ML estimates for known or invented materials (not simulated directly):

We ran ML-r2SCAN on Zr6Ag4B15W15 in P4/mbm and found that its bandwidth of hyperbolic dispersion is 0.000 eV.
We ran ML-r²SCAN shifted to the HSE06 gap on triclinic LaTlAs$_{2}$Au$_{3}$O$_{6}$ in No. 2 and found that its direct-transition absorption onset at α = 1 × 10⁴ cm⁻¹ is 2.36 eV.